Surrogate-model predictions

Ti6O(0001) (P-31c)/PrB6(111) (Pm-3m) / ML-r2SCAN+rVV10 / work of separation: 3.79 J/m²
Re(10-11) (P63/mmc)/LuIr2(100) (Fd-3m) / ML-r2SCAN+rVV10 / work of separation: 4.8 J/m²
Hf2N2S(0001) (P-3m1)/SrBiO3(011) (P21/c) / ML-r2SCAN+rVV10 / work of separation: 1.24 J/m²
Gd2BiO2(103) (I4/mmm)/Li2PdO2(001) (Immm) / ML-r2SCAN+rVV10 (remark: this method failed a lab check: work of separation) / work of separation: 1.07 J/m²